Values estimated by a neural network for materials that may not exist (not simulated directly):

ML-r²SCAN predicts that the (130) surface of Y2HfAlO2N3 (Pnma) has a surface energy per unit area of 1.54 J/m².
ML-r2SCAN+rVV10 predicts that the (10-11) surface plane of GeBr2 (P-3m1, #164) has a surface energy per unit area of 0.16 J/m².
ML-r2SCAN+rVV10 predicts that the (100) surface plane of Ba2MnO3 (C2/c, #15) has a surface energy per unit area of 0.84 J/m².
ML-r²SCAN predicts that the (331) surface plane of LuTiIn2 (Fm-3m, #225) has a surface energy per unit area of 1.14 J/m².
ML-r²SCAN predicts that the (001) surface plane of Te2Pd18Rh3Au (C2/c, #15) has a surface energy per unit area of 1.19 J/m².
ML-LDA gives the (0001) surface plane of YbB4 (R-3m, #166) a surface energy per unit area of 2.70 J/m².
ML-r²SCAN predicts that the (1-10) surface plane of Be23SrN16 (P1, #1) has a surface energy per unit area of 1.31 J/m².
ML-r²SCAN gives the (103) surface of Ni2PtAu (P4/mmm) a surface energy per unit area of 1.63 J/m².